Estimates for ideal, clean interfaces

compound, method, remark, result
rhombohedral Ti8C5 (01-12) grown on cubic ScNiSb (100), ML-estimated r2SCAN+rVV10, this method failed a lab check: work of separation, work per unit area to separate the interface into two free surfaces 2.4 J m-2
hexagonal YSi2 (10-10) grown on cubic ThN (100), ML-estimated r2SCAN+rVV10, -, work per unit area to separate the interface into two free surfaces 1.94 J m-2
cubic Rh (100) grown on monoclinic SnNb2O6 (001), ML-estimated r2SCAN+rVV10, this method failed a lab check: work of separation, work per unit area to separate the interface into two free surfaces 1.6 J m-2
tetragonal CaGeN2 (100) grown on cubic YN (100), ML-estimated r2SCAN+rVV10, -, work per unit area to separate the interface into two free surfaces 1.4 J m-2
La(111) on B-ended YB2(0001) (aluminium diboride structure), ML-estimated r2SCAN+rVV10, "this method has passed no lab check, and failed one on pairs that react", reversible work per unit area to separate the interface into two free surfaces 4.71 J m-2
cubic ZrRu (100) grown on W (100) [Pm-3n], ML-estimated r2SCAN+rVV10, -, work per unit area to separate the interface into two free surfaces 5.7 J m-2
hexagonal WN (10-10) grown on cubic BP (110), ML-estimated r2SCAN+rVV10, this method failed a lab check: work of separation, work per unit area to separate the interface into two free surfaces 0.79 J m-2
hexagonal La (0001) grown on hexagonal Pt2Si3 (0001), ML-estimated r2SCAN+rVV10, -, work per unit area to separate the interface into two free surfaces 3.4 J m-2
cubic LaMg (100) grown on cubic GaAs (110), ML-estimated r2SCAN+rVV10, this method failed a lab check: work of separation, work per unit area to separate the interface into two free surfaces 2.04 J m-2
rhombohedral CaCN2 (11-20) grown on orthorhombic RuSb2 (010), ML-estimated r2SCAN+rVV10, -, work per unit area to separate the interface into two free surfaces 0.45 J m-2
Cmcm ZrGe2(010) on Fm-3m SrTe(100), ML-estimated r2SCAN+rVV10, this method failed a lab check: work of separation, work per unit area to separate the interface into two free surfaces 0.69 J m-2
orthorhombic YGe (010) grown on tetragonal Pb2ZrTiO6 (110) [perovskite (100)], ML-estimated r2SCAN+rVV10, this method failed a lab check: work of separation, work per unit area to separate the interface into two free surfaces 2.76 J m-2
cubic Rh2P (100) grown on tetragonal WB (112), ML-estimated r2SCAN+rVV10, -, work per unit area to separate the interface into two free surfaces 4.85 J m-2
tetragonal Ta3B2 (100) grown on tetragonal NiF2 (110), ML-estimated r2SCAN+rVV10, this method failed a lab check: work of separation, work per unit area to separate the interface into two free surfaces 1.41 J m-2
cubic MgCu2 (100) grown on tetragonal MnF2 (100), ML-estimated r2SCAN+rVV10, this method failed a lab check: work of separation, work per unit area to separate the interface into two free surfaces 1.49 J m-2
cubic Pt (111) grown on cubic Mo3Ga (100), ML-estimated r2SCAN+rVV10, -, work per unit area to separate the interface into two free surfaces 5.04 J m-2
Al2SiO5 (001) (andalusite structure)/Rh (111) interface, ML-estimated r2SCAN+rVV10, this method failed a lab check: a work of adhesion's change between two substrates, reversible work per unit area to separate the interface into two free surfaces 1.05 J m-2
Pmmn TaNi3(100) on P21/c MoO2(100), ML-estimated r2SCAN+rVV10, -, work per unit area to separate the interface into two free surfaces 2.54 J m-2
hexagonal ThNi2 (10-10) grown on tetragonal Sn (100), ML-estimated r2SCAN+rVV10, -, work per unit area to separate the interface into two free surfaces 2.97 J m-2
Fm-3m HfN(100) on Pnnm Zr2Se(010), ML-estimated r2SCAN+rVV10, -, work per unit area to separate the interface into two free surfaces 2.1 J m-2
hexagonal Hf (0001) grown on tetragonal Ba2ZnN2 (001), ML-estimated r2SCAN+rVV10, this method failed a lab check: work of separation, work per unit area to separate the interface into two free surfaces 1.53 J m-2
hexagonal LaCu2 (0001) grown on hexagonal Ti3Al (0001), ML-estimated r2SCAN+rVV10, -, work per unit area to separate the interface into two free surfaces 3.42 J m-2
hexagonal Pt2Ge (10-11) grown on tetragonal MnGa (001), ML-estimated r2SCAN+rVV10, -, work per unit area to separate the interface into two free surfaces 3.94 J m-2
cubic ScAl3 (100) grown on orthorhombic IrSi (101), ML-estimated r2SCAN+rVV10, -, work per unit area to separate the interface into two free surfaces 3.11 J m-2